Formula; Space group; System; Functional; Remark; Result
P6/mmm ScB2(10-11) on F-43m GaP(110); -; -; ML-r²SCAN+rVV10; this method failed a lab check; ideal work of separation 1.9 J m⁻²
cubic LuMg(100)/hexagonal MoS₂(0001) interface; -; -; ML-r²SCAN+rVV10 with HSE06 band edges; this method failed a lab check; Schottky barrier to the conduction band 0.6 eV
4H-SiC covered by La₀.₇Hf₀.₃O₁.₆₅; -; -; ML-r²SCAN with hybrid band edges; "a learned potential made the glass; this method failed a lab check"; conduction band step from 4H-SiC to La₀.₇Hf₀.₃O₁.₆₅ 0.4 eV
Cu3NiS5; Fmmm; (012) surface; ML-DFT-r2SCAN; -; workfunction 5.5 eV